Crystal  Functional  Remark  Result
SiGe (Ge fraction 0.90625)/In0.625Al0.125Ga0.25P heterojunction grown on Ge(001)  ML-HSE06 with spin–orbit coupling  this method failed a lab check  VBO (Si0.09375Ge0.90625 relative to In0.625Al0.125Ga0.25P) 0.95 eV
Al0.6875Ga0.3125As0.4375P0.1875Sb0.375/In0.25Al0.75As0.25P0.75 heterojunction grown on GaAs(001)  ML-HSE06 with spin–orbit coupling  this method failed a lab check  VBO (Al0.6875Ga0.3125As0.4375P0.1875Sb0.375 relative to In0.25Al0.75As0.25P0.75) 0.92 eV